| compound | symmetry | system | theory | remark | result |
|---|---|---|---|---|---|
| a-Nb27.71Ta0.86O71.43 | - | - | ML-r²SCAN+rVV10 | a learned potential made the glass | Young's modulus 64 GPa |
| Sr2Au3Sn6 | P-62m | - | ML-r²SCAN | - | bulk modulus 58 GPa |
| Cr2FeRhN | Pmm2 | - | ML-r²SCAN | - | plasma frequency 2.94 eV |
| FeCrGeSe4 | P4122 | - | ML-r²SCAN | - | plasma frequency 1.09 eV |
| InGaAs2(001) contacted by PdGe | - | - | ML-r²SCAN | - | interface energy 0.78 J/m² |
| ordered ZrGe0.5Si0.5 | P4mm | - | ML-PBEsol | - | shear modulus 74 GPa |
| cubic inverse Heusler Mn2IrGa | - | (110) slab | ML-r²SCAN | - | work function 4.61 eV |
| La2Er2Zn4IrRu | Imm2 | - | ML-r²SCAN | - | bulk modulus 78 GPa |
| NiHf3Ge8 | P3m1 | - | ML-r²SCAN | - | predicted band gap 0.00 eV |
| LiLa4Mn3O12 | P-1 | (010) slab | ML-r²SCAN | - | surface energy 1.18 J/m² |
| LaScNiO5 | Pbcn | Ni and O on each other's sites, charge: 0 | ML-r²SCAN+U | - | energy to exchange two nearby atoms 4.64 eV |
| a-Si21.5Y10.4Ta2.8O65.4 | - | - | ML-r²SCAN | a learned potential made the glass | static dielectric constant 8.4 |
| amorphous Al45Si38Ti11Ba6 oxide | - | - | ML-r²SCAN+rVV10 | a learned potential made the glass | density 2.96 g/cm³ |
| ScGaO3 | R-3c | (10-14) slab | an ML model of the study of adsorption in HSE06+D4 (starting from r²SCAN's structures) | - | adsorption energy of H2O by HSE06+D4 -1.24 eV |
| amorphous Al83La11Y6 oxide | - | - | ML-r²SCAN+rVV10 | a learned potential made the glass | Young's modulus 132 GPa |
| ZrGa3 | I4/mmm | (001) slab | ML-RPBE | - | adsorption energy of H by RPBE 0.03 eV |
| BaSrIn2Se5 | Pna21 | (010) slab, from the bulk band edges | ML-r²SCAN | - | ionization potential 6.06 eV |
| Zr2NiRu | P4/mmm | - | ML-r²SCAN | - | resistivity at 300 K 22.0 μΩ cm |
| BZrNbO6 | P312 | - | ML-PBE0 | - | static permittivity 38.4 |
| Ca5TiN6 | C2/m | (131) surface | ML-r²SCAN | - | adsorption energy of HCOO by r2SCAN -2.71 eV |
| BBr | C2 | - | ML-r²SCAN | - | electronic permittivity 3.83 |
| Pb2(BO3)Br | P321 | Br vacancy | ML-r²SCAN with HSE06 band edges | further charges may be stable | transition level above valence band (+1/0) 3.47 eV |
| C2H7NO3S | P21/c | - | ML-r²SCAN+rVV10 | without LO-TO splitting | top optical phonon 3374 cm⁻¹ |
| Ba2GaGeN | P21/m | La on Ba's site | ML-HSE06 | further charges may be stable | transition level above valence band (+1/0) 0.35 eV |
| C10H20N2O3 | P1 | - | ML-r²SCAN | without LO-TO splitting | top optical phonon 3165 cm⁻¹ |
| β-Al1.5In0.5O3/β-Al1.25Ga0.75O3 heterostructure, (−201) orientation, at the in-plane lattice constant of β-Al0.75Ga1.25O3 | - | - | an ML model of a dielectric-dependent hybrid + SOC | this method failed a lab check | hole barrier from the first layer into the second 0.34 eV |
| amorphous Fe51Bi49 oxide | - | - | ML-r²SCAN+rVV10 | a learned potential made the glass | density 7.40 g/cm³ |
| CuMg2WO6 | P1 | tungsten-site molybdenum | ML-HSE06 | further charges may be stable | transition level above valence band (0/-1) 2.68 eV |
| ScHfAl | P4/nmm | - | ML-r²SCAN | - | plasma frequency 3.33 eV |
| Ni2Mn3V(AsO4)6 | P1 | - | ML-r²SCAN+U | - | mean electron mass 1.86 electron masses |
| a-HfO2 with a crystalline NbAlN2 overlayer | - | - | ML-r²SCAN | a learned potential made the glass; this method failed a lab check | effective work function 3.92 eV |
| KPtPaS3 | Cmcm | - | ML-r²SCAN+rVV10 | - | hole mass 1.53 m_e |